Output of a DFT surrogate (not simulated directly)

ML-r²SCAN gives Al₄C₄Hf (#164) a ρ(300 K) of 81 uOhm cm.